Estimated by a model fitted to DFT

Within ML-predicted hybrid DFT (HSE06), substitutional Al on the B site paired with vanadium in an interstitial position in hexagonal BN is found to have a binding energy (positive if they attract) (Al_B(0) + vanadium_i(-1) → Al_B–vanadium_i(-1)) of 2.89 eV. Within ML-HSE06, the nearest-neighbour pair of a single Na interstitial and Cr occupying one Si site in SiGe, ordered as zinc blende (the real alloy is random) is found to have a binding energy of the +1 complex of 0.29 eV. Within ML-predicted HSE06, a complex of Si replacing a Cu atom and a Co interstitial in cuprite Cu2O is found to have a charge-neutral pair binding energy of 1.04 eV. Within ML-predicted HSE06, Ga substituting for N next to interstitial H in β-Si3N4 is found to have a neutral-state association energy of 1.71 eV.